Surrogate-model predictions

[ML-estimated r2SCAN+rVV10] MAX-phase Ti2AlN (0001) on a cubic argon (111) substrate (remark: this method failed a lab check: work of separation): work of separation = 0.21 J/m²
[ML-estimated r2SCAN+rVV10] hexagonal cadmium sulfide (11-20) on a half-Heusler ThNiSn (110) substrate: work of separation = 1.59 J/m²
[ML-estimated r2SCAN+rVV10] P63/mmc V2AlC(0001) on Pm-3m LaB6(111): work of separation = 3.97 J/m²
[ML-estimated r2SCAN+rVV10] cubic nickel monoaluminide (110) on a cubic strontium chloride (110) substrate (remark: this method failed a lab check: work of separation): work of separation = 0.38 J/m²
[ML-estimated r2SCAN+rVV10] titanium disilicide (001) (Fddd) on a trigonal CaMg2As2 (10-11) substrate (remark: this method failed a lab check: work of separation): work of separation = 1.16 J/m²
[ML-estimated r2SCAN+rVV10] cubic boron phosphide (111)A on a rhombohedral aluminum carbide (0001) substrate: work of separation = 1.77 J/m²
[ML-estimated r2SCAN+rVV10] Chevrel-phase Mo3Te4 (10-11) on a hexagonal gallium(II) sulfide (0001) substrate (remark: this method failed a lab check: work of separation): work of separation = 0.21 J/m²
[ML-estimated r2SCAN+rVV10] rock salt-structured sodium chloride (110) covered by cobalt (0001) (remark: this method failed a lab check: a work of adhesion's change between two substrates): work of separation = 0.62 J/m²
[ML-estimated r2SCAN+rVV10] α-Ti3SiC2 (0001) on a perovskite lanthanum lutetium oxide (001) substrate (remark: this method failed a lab check: work of separation): work of separation = 2.41 J/m²
[ML-estimated r2SCAN+rVV10] cubic V3Ge (111) on a rhombohedral indium fluoride (01-12) substrate (remark: this method failed a lab check: work of separation): work of separation = 2.08 J/m²
[ML-estimated r2SCAN+rVV10] P-3m1 Ag2F(10-10) on P63/mmc Co(0001): work of separation = 1.88 J/m²
[ML-estimated r2SCAN+rVV10] orthorhombic CaTi2O4 (001) on a cubic rhodium silicide (100) substrate: work of separation = 1.83 J/m²
[ML-estimated r2SCAN+rVV10] orthorhombic K2PtS2 (001) on an orthorhombic SrCaSn (100) substrate: work of separation = 0.74 J/m²
[ML-estimated r2SCAN+rVV10] anti-ThCr2Si2-type La2BiO2 (101) on a δ-ZnCl2 (110) substrate (remark: this method failed a lab check: work of separation): work of separation = 1.06 J/m²
[ML-estimated r2SCAN+rVV10] δ-MoN-structured molybdenum mononitride (10−11) covered by platinum (001) (remark: this method has passed no lab check, and failed one on pairs that react): work of separation = 3.66 J/m²
[ML-estimated r2SCAN+rVV10] marcasite-type copper diselenide (010) on a tetragonal Cr5B3 (001) substrate: work of separation = 4.06 J/m²